Crystal  Space group  System  Theory  Frequency at 90% cumulative lattice thermal conductivity [cm^-1]
CaSO4  Cmce  at 300 K  ML-r²SCAN  185
CaY2HfSe6  P1  at 300 K  ML-r2SCAN+rVV10  92
BeCaGe2As4  I-4  at 300 K  ML-r²SCAN  122
GdGaO3  C2/c  at 300 K  ML-r²SCAN  141